Every entry in this file is a machine-learned estimate of what the listed functional would return, not a calculated or measured result. Some random noise has been added.

For interstitial Pt as a nearest neighbour of a single Cr atom replacing Al in α-Al2O3, the estimated HSE06 pair binding energy (neutral charge states, negative if unbound) is about 1.7 eV.
What does estimated HSE06 give for the defect-pair binding energy (all species neutral, positive for attraction) of a single Sc atom replacing Mo adjacent to a single H atom replacing Se in monolayer MoSe2? 1.2 eV.
We consider one Fe atom in place of a host Si atom adjacent to Ag on the Si sublattice in hafnon, HfSiO4, for which the estimated HSE06 binding energy (drop in energy from two distant neutral defects to one neutral pair) is 1.1 eV.
Question: For interstitial Co and P occupying one F site on neighbouring sites in fluorite CaF2, what is the pairing energy (isolated neutral defects minus neutral pair, positive if bound) in estimated HSE06? Answer: about 5.31 eV.
The estimated HSE06 result for the defect-pair binding energy of 4H-SiC containing Ta at an interstitial site and H at an interstitial site as nearest neighbours (remark: all defects neutral) is 2.0 eV.
Note on the Co interstitial paired with an extra W atom between lattice sites at nearest-neighbour distance in bixbyite Y2O3: binding energy (neutral pair relative to its separate neutral parts, positive if bound) with estimated HSE06 is 1.69 eV.
We consider Bi occupying one Mo site directly beside Si occupying one Mo site in MoS2 (P63/mmc) (remark: all defects neutral), for which the estimated HSE06 pair binding energy is 0.1 eV.
Entry for C at a site normally held by S paired with substitutional As on the S site at nearest-neighbour distance in bulk 2H-MoS2: estimated HSE06 association energy (energy released on pairing, with all species neutral) = 0.4 eV.
System: 4H-SiC containing Re on the Si sublattice and the B_Si substitutional defect as nearest neighbours; functional: estimated HSE06; neutral-pair binding energy (positive when the pair is more stable than its separate neutral parts): 1.0 eV.
What does estimated HSE06 give for the neutral binding energy (referenced to the two isolated neutral defects, positive if pairing is favoured) of As at a site normally held by P and O at an interstitial site side by side in zinc-blende GaP? 0.5 eV.
The predicted pairwise binding energy for one Ag atom in place of a host Al atom next to a single W interstitial in α-Al2O3 (remark: all defects neutral), using estimated HSE06, is 6.8 eV.
For the pair binding energy for the first-neighbour pair formed by the Sb_O substitutional defect and Sn at a site normally held by Mg in rock-salt MgO (remark: all defects neutral), the estimated HSE06 value is about 5.4 eV.
Turning to the product of an interstitial Cr atom falling into the V_O defect in Ga2O3, the estimated HSE06 pair binding energy (energy of the isolated neutral defects minus that of the neutral pair) amounts to 1.33 eV.
When a pair of adjacent defects in wurtzite BeO comprising La occupying one Be site and a single C atom replacing O is treated with estimated HSE06, the complex binding energy (sum of the two neutral formation energies minus that of the neutral pair) is about 6.17 eV.
